| Formula | Symmetry | Theory | Remark | Result |
|---|---|---|---|---|
| NiAl (110) on YAlO3 (100) | - | ML-r2SCAN+rVV10 | this method failed a lab check | angle of contact 108 deg |
| Sr6Al2InBi3 | No. 11 | ML-r2SCAN+rVV10 | - | largest intraband plasma frequency 2.1 eV |